Estimates for ideal, clean interfaces

[estimated r2SCAN+rVV10] P6422 TaSi2(10-10) on R3m CsGeI3(11-20) (remark: this method failed a lab check: work of separation): work of separation = 1.1 J/m²
[estimated r2SCAN+rVV10] Ag (111) in contact with ZrSi (210) (FeB type) (remark: this method has passed no lab check, and failed one on pairs that react): work of separation = 2.14 J/m²
[estimated r2SCAN+rVV10] Pm-3m Cu3Au(110) on Cmcm ZrSi2(021): work of separation = 2.78 J/m²
[estimated r2SCAN+rVV10] cubic YZn (100)/cubic TmAu (111) stack: work of separation = 2.6 J/m²
[estimated r2SCAN+rVV10] monoclinic Ni₅Ge₃ (100)/orthorhombic Nb₂B₃ (010) stack: work of separation = 4.7 J/m²
[estimated r2SCAN+rVV10] cubic PtAl (100)/monoclinic HfZrO₄ (001) [ferroelectric hafnia (100)] stack (remark: this method failed a lab check: work of separation): work of separation = 1.84 J/m²
[estimated r2SCAN+rVV10] Pt (111) in contact with HfO₂ (110) (polar orthorhombic hafnia structure) (remark: this method failed a lab check: a work of adhesion's change between two substrates): work of separation = 1.7 J/m²
[estimated r2SCAN+rVV10] tetragonal TiAl (001)/hexagonal Hf₅Ge₃ (0001) stack: work of separation = 3.71 J/m²
[estimated r2SCAN+rVV10] Sr (001) in contact with Zr-terminated CaZrO₃ (010) (orthorhombic perovskite type) (remark: this method failed a lab check: a work of adhesion's change between two substrates): work of separation = 1.23 J/m²
[estimated r2SCAN+rVV10] tetragonal W₂B (101)/fcc Al (111) stack: work of separation = 3.93 J/m²
[estimated r2SCAN+rVV10] P-3m1 Co2AlSi2(0001) on Fd-3m Ge(111) (remark: this method failed a lab check: work of separation): work of separation = 2.23 J/m²
[estimated r2SCAN+rVV10] cubic Ca (111)/tetragonal CsN₃ (100) stack (remark: this method failed a lab check: work of separation): work of separation = 0.63 J/m²
[estimated r2SCAN+rVV10] fcc Al (100)/orthorhombic IrGe (001) stack: work of separation = 2.98 J/m²
[estimated r2SCAN+rVV10] hexagonal Pt₂B (0001)/cubic Si (100) stack (remark: this method failed a lab check: work of separation): work of separation = 3.42 J/m²
[estimated r2SCAN+rVV10] In (101) in contact with YB₂ (101̄1) (aluminium diboride type) (remark: this method has passed no lab check, and failed one on pairs that react): work of separation = 1.87 J/m²
[estimated r2SCAN+rVV10] layered antiperovskite Na₄OI₂ (001)/rhombohedral BaSnF₆ (101̄0) stack: work of separation = 0.22 J/m²